Predictions of a model fitted to DFT for materials that may not exist (not simulated directly):

| crystal | symmetry | functional | cohesive energy [eV/atom] |
|---|---|---|---|
| orthorhombic K5Mg3Zn2Bi5 | Pca21 | ML-DFT (r2SCAN) | 2.07 |